Machine-learning estimates, not calculations

{"formula": "P-3m1 PdTe2(0001) on R-3c Al2O3(0001)", "xc": "estimated r²SCAN+rVV10", "remark": "this method failed a lab check: work of separation", "interfacial work of separation [J m⁻²]": 0.48}
{"formula": "cubic Na (110)/hexagonal MgB2 (10-11) stack", "xc": "estimated r²SCAN+rVV10", "interfacial work of separation [J m⁻²]": 1}